Surrogate-model predictions

Crystal & System & Functional & Result \\
\hline
monoclinic HfO2 & nearest-neighbor pair of In substituting for Hf and substitutional B on the Hf sublattice & ML-HSE06 & defect-pair binding energy for B_Hf(-2) + In_Hf(-1) → B_Hf–In_Hf(-3) -0.12 eV \\
4H-SiC & complex of As substituting for Si and Sn at a C site & ML-predicted HSE06 & binding energy (positive if they attract) (between neutral defects) 0.19 eV \\